compound, space group, theory, Abbe number
Cu5Ta2O10, P21/c, ML-r2SCAN shifted to the HSE06 gap, 15
Zn2NiMn3O8, C2/m, ML-r2SCAN+U+rVV10 shifted to the HSE06 gap, 10